These calculated values have been blurred a little, so none is exact.

The value we adopt for the approximate PBE0 (0/+) donor level above the valence band of Sc substituting for Al neighboring Hf substituting for Al (ScAl–HfAl) in wurtzite AlN (P63mc, #186) is 4.48 eV.
Applied to B substituting for Mg neighboring Al substituting for Mg (BMg–AlMg) in rocksalt MgO (remark: Al_Mg–B_Mg(-1) has rearranged away from the named sites; Al_Mg–B_Mg can rearrange into a lower defect), approximate PBE0 gives the (−/+) transition level above the valence band as about 6.32 eV.
Within the approximate HSE06 hybrid DFT approximation, the (−/0) acceptor level above the valence band for Ca on Sn's site in rutile SnO2 (P42/mnm) takes the value about 0.84 eV.
The table lists the approximate r2SCAN meta-GGA (3+/4+) transition level above the valence band for Al on Zr's site next to N on O's site in HfZrO4 (Pc, an ordered alloy) (remark: the host may rearrange around Al_Zr–N_O(+4)) as about 0.6 eV.
In approximate HSE06 hybrid DFT, the (3−/2−) triple acceptor level above the valence band associated with Sr substituting for Hf neighboring C substituting for O (SrHf–CO) in orthorhombic HfO2 (Pca21, #29) is 4.17 eV.
Note that the approximate r2SCAN meta-GGA (0/+) donor level above the valence band for Zn substituting for Ga neighboring Ti substituting for Ga (ZnGa–TiGa) in β-Ga2O3 (C2/m, #12) is -0.27 eV.
The (3+/5+) transition level above the valence band obtained with approximate r2SCAN meta-GGA for S substituting for O neighboring Na substituting for Zn (SO–NaZn) in zincite (ZnO) (remark: Na_Zn–S_O(+5) can rearrange into a lower defect; the host may rearrange around Na_Zn–S_O(+5); Na_Zn–S_O(+5) may not be converged) is about 0.03 eV.
